Machine-learning estimates, not calculations

formula; theory; remark; work of separation [J/m²]
hexagonal Zr (10-10)/rhombohedral RhF3 (01-12); ML-estimated r2SCAN+rVV10; this method failed a lab check: work of separation; 4.72